These calculated values have been blurred a little, so none is exact

approximate HSE06 hybrid DFT run on YOF (yttrium oxyfluoride) (R-3m), Mo interstitial migration, rhombohedral, doubly positive (remark: In r2SCAN the search met a form with two or more host atoms on other elements' sites, 3.9 eV under the path's top; The program warned of excitonic_instability at the lowest form or on the highest hop, so an electronic state may not be the lowest) finished: migration energy in the (0 0 1) plane = 5.16 eV
approximate r2SCAN meta-GGA run on WS2 (tungsten disulfide) (P6_3/mmc), Mo interstitial migration, bulk 2H, net charge 0 (remark: r2SCAN's barrier changed by -0.24 eV from the smaller supercell to the larger, so it may not be converged in the cell's size; In r2SCAN, at the lowest form or the saddle, the supercell's whole layers have slid past each other by 0.3 Å, which one atom in a real crystal can't cause, so the real barrier may differ) finished: migration energy in the (0 0 1) plane = 0.66 eV
approximate r2SCAN meta-GGA run on GaAs (F-43m), Se migration by the vacancy mechanism, zinc-blende, on As's site, paired with a vacancy of As, charge +2 (remark: The guest and the vacancy have formal charges of one sign, so they may repel, and be kept together only by the definition) finished: energy barrier for three-dimensional migration = 1.94 eV
approximate HSE06 hybrid DFT run on tetragonal rutile tin dioxide, Ga on the Sn site next to Zn on the Sn site finished: trap level E_t − E_v (-2/-3) = 1.58 eV
approximate r2SCAN meta-GGA run on Sc2O3 (scandium oxide) (Ia-3), Mo interstitial migration, bixbyite, doubly positive, unpaired electrons: 2 finished: energy barrier for three-dimensional migration = 2.69 eV
approximate HSE06 hybrid DFT run on baddeleyite-type hafnium oxide, C on the O site next to Ta on the Hf site (remark: the host may rearrange around C_O–Ta_Hf(+5); C_O–Ta_Hf(+5) may not be converged) finished: binding energy E_b for (C_O-Ta_Hf)^{+5} from C_O^{+4} + Ta_Hf^{+1} (positive if bound) = -0.82 eV
approximate r2SCAN meta-GGA run on SiO2 (silica) (P3_221), H interstitial migration, α-quartz, singly negative finished: migration barrier height along [0 0 1] = 0.07 eV
approximate HSE06 hybrid DFT run on B1 magnesium oxide, B on the Mg site next to a Mg vacancy finished: binding energy E_b for (B_Mg-V_Mg)^{0} from B_Mg^{+1} + V_Mg^{-1} (positive if bound) = 1.35 eV
approximate HSE06 hybrid DFT run on monoclinic zirconia (P2_1/c), Al on the Zr site next to Ta on the Zr site (remark: at or just beyond a band edge in HSE06) finished: trap level E_t − E_v (-1/-2) = 5.34 eV
approximate HSE06 hybrid DFT run on rutile germanium dioxide (P4_2/mnm), N on the O site next to Si on the Ge site finished: trap level E_t − E_v (0/-1) = 1.96 eV
approximate r2SCAN meta-GGA run on ZrSiO4 (zirconium silicate) (I4_1/amd), Sb interstitial migration, zircon-type, singly negative finished: migration barrier height along [0 0 1] = 0.93 eV
approximate HSE06 hybrid DFT run on InGaZnO4 (P2/m), Sn on In's site next to interstitial F, an ordered alloy (remark: Sn_In–F_i(+1) is lower with its parts further apart; the host may rearrange around Sn_In–F_i(+1); Sn_In–F_i(0) is lower with its parts further apart; Sn_In–F_i can rearrange into a lower defect) finished: trap level E_t − E_v (+1/0) = 0.73 eV
approximate HSE06 hybrid DFT run on hexagonal lanthanum oxide (P-3m1), F on the O site next to Ge on the La site finished: binding energy E_b for (F_O-Ge_La)^{-4} from F_O^{-1} + Ge_La^{-3} (positive if bound) = 1.57 eV
approximate HSE06 hybrid DFT run on zinc-blende SiGe, H at an interstitial site next to O at an interstitial site, an ordered alloy finished: trap level E_t − E_v (+1/-1) = 0.07 eV
approximate HSE06 hybrid DFT run on sinoite (disilicon dinitride oxide), Al on the Si site next to an O antisite on the N site (remark: the host may rearrange around Al_Si–O_N(-2)) finished: trap level E_t − E_v (0/-2) = 5.97 eV
approximate HSE06 hybrid DFT run on beta-silicon nitride, Hf on the Si site next to P on the Si site finished: binding energy E_b for Fermi level at the valence band maximum (positive if bound) = 0.48 eV
approximate HSE06 hybrid DFT run on 4H-silicon carbide, Ga on the Si site next to H at an interstitial site finished: binding energy E_b for Fermi level at the conduction band minimum (positive if bound) = -0.43 eV
approximate HSE06 hybrid DFT run on Si (silicon) (Fd-3m), Ge interstitial migration, diamond-cubic, doubly positive (remark: In r2SCAN, at the highest saddle, a mostly empty level lies below the host's valence edge, so the defect may not quite hold this charge there) finished: energy barrier for three-dimensional migration = 0.98 eV
approximate HSE06 hybrid DFT run on bixbyite yttrium oxide, Si on the Y site next to an O vacancy finished: trap level E_t − E_v (+1/-1) = 4.68 eV
approximate HSE06 hybrid DFT run on molybdenite (molybdenum disulfide) (P6_3/mmc), O on the S site next to Re on the Mo site (remark: at or just beyond a band edge in HSE06) finished: trap depth E_c − E_t (0/-1) = 0.13 eV
approximate HSE06 hybrid DFT run on wurtzite beryllium oxide (P6_3mc), O vacancy next to H at an interstitial site finished: binding energy E_b for Fermi level at the valence band maximum (positive if bound) = -1.48 eV
approximate HSE06 hybrid DFT run on alpha-Al2O3 (R-3c), C on Al's site next to Zr on Al's site finished: binding energy E_b for Fermi level in the middle of the gap (positive if bound) = 0.68 eV
approximate HSE06 hybrid DFT run on tetragonal tin monoxide, In on the Sn site next to N on the O site finished: binding energy E_b for (In_Sn-N_O)^{0} from In_Sn^{-1} + N_O^{-1} + 2 h⁺ (positive if bound) = 0.01 eV
approximate HSE06 hybrid DFT run on zinc-blende boron nitride, S on the N site next to a B vacancy (remark: S_N–v_B(0) has rearranged away from the named sites) finished: binding energy E_b for neutral pair from neutral constituents (positive if bound) = 7.65 eV